Panel (b): S$_{6}$Sb$_{2}$SiSn, room-temperature ML-estimated bandgap 1.72 electron volts.